Surrogate-model predictions

surrogate r²SCAN+rVV10 predicts that the HfSi2(111)–Ir(001) interface (remark: this method has passed no lab check, and failed one on pairs that react) has an interfacial cleavage energy of 5.31 J m-2.

surrogate r²SCAN+rVV10 gives bcc W(100) grown on TiSi2(010) (Cmcm) a work of separation (WoS) of 5.13 J m-2.